Estimated by a model fitted to DFT

## film of zirconium carbide (100) on tin dioxide (100)
ML-estimated r2SCAN+rVV10 results
remark: this method failed a lab check: work of separation
work of interfacial separation: 1.5 J/m²

## film of Cu3Au(110) on Cu2SiSe3(010)
ML-estimated r2SCAN+rVV10 results
remark: this method failed a lab check: work of separation
work of interfacial separation: 1.6 J/m²

## Fd-3m LuIr2(110) on P63/mmc LiO(11-20)
ML-estimated r2SCAN+rVV10 results
remark: this method failed a lab check: work of separation
work of interfacial separation: 3.9 J/m²

## P4/mmm SrNb4O6(001) on Pm-3m RuAl(100)
ML-estimated r2SCAN+rVV10 results
work of interfacial separation: 3.5 J/m²

## film of silver bromide (100) on PZT 50/50 (110) [perovskite (100)]
ML-estimated r2SCAN+rVV10 results
work of interfacial separation: 0.9 J/m²

## film of NbAu2(10-10) on TbZn(100)
ML-estimated r2SCAN+rVV10 results
work of interfacial separation: 3.7 J/m²

## film of AuSn4(010) on sodium iodide (110)
ML-estimated r2SCAN+rVV10 results
remark: this method failed a lab check: work of separation
work of interfacial separation: 0.3 J/m²

## film of niobium gallium carbide (0001) on Zr2InN(0001)
ML-estimated r2SCAN+rVV10 results
work of interfacial separation: 4.3 J/m²